These calculated values have been blurred a little, so none is exact

Crystal  Symmetry  System  Functional  Remark  Result
sapphire (Al2O3)  -  (V(O) + F(O)) complex  approximate hybrid DFT (HSE06)  F_O–v_O(-2) has rearranged away from the named sites; at or just beyond a band edge in HSE06  (-3/-2) CTL above the VBM 8.06 eV
HfZrO4  Pc, No. 7  (Sc(Hf) + Sc(Hf)) complex, ordered mixed crystal  approximate hybrid DFT (HSE06)  -  association energy (n-type limit, EF = Ec, isolated defects minus complex) 0.08 eV
wurtzite GaN  P63mc, No. 186  (Be(i) + Al(Ga)) complex  approximate hybrid DFT (HSE06)  at or just beyond a band edge in HSE06  (+1/+2) CTL above the VBM 3.66 eV
monoclinic Ga2O3  -  (Ge(Ga) + C(O)) complex  approximate hybrid DFT (HSE06)  -  association energy (C(O)′′ + Ge(Ga)^{•} → (C(O)-Ge(Ga))′, isolated defects minus complex) 1.73 eV
4H-SiC  P63mc, No. 186  (V(C) + P(C)) complex  approximate hybrid DFT (HSE06)  -  (+1/+2) CTL above the VBM 1.25 eV
α-quartz SiO2  -  Ar(i) migration, q = 0  approximate DFT (r2SCAN)  -  migration energy along [0 0 1] 0.03 eV
wurtzite ZnO  -  Na(i) migration, q = +1  approximate hybrid DFT (HSE06)  -  (0 0 1) in-plane migration barrier 1.25 eV
diamond cubic Si  -  (S(Si) + B(Si)) complex  approximate hybrid DFT (HSE06)  -  (0/+1) CTL above the VBM 1.1 eV
cubic Sc2O3  -  (V(Sc) + Al(Sc)) complex  approximate hybrid DFT (HSE06)  the host may rearrange around Al_Sc–v_Sc(+2); the host may rearrange around Al_Sc–v_Sc(+1)  (+1/+2) CTL above the VBM 0.99 eV
bixbyite In2O3  Ia-3, No. 206  (N(O) + Mg(In)) complex  approximate hybrid DFT (HSE06)  -  association energy (Mg(In)′ + N(O)^{×} → (Mg(In)-N(O))′, isolated defects minus complex) -0.08 eV
BeO  P63mc  Zr migration by the interstitial mechanism, wurtzite, charge +2  approximate hybrid DFT (HSE06)  If the spin changes on the way, to 2 unpaired electrons, the barrier in r2SCAN could be as low as 1.98 eV  (0 0 1) in-plane migration barrier 2.1 eV
baddeleyite-type HfO2  -  (Sn(Hf) + In(Hf)) complex  approximate hybrid DFT (HSE06)  the host may rearrange around In_Hf–Sn_Hf(+1)  (0/+1) CTL above the VBM 0.2 eV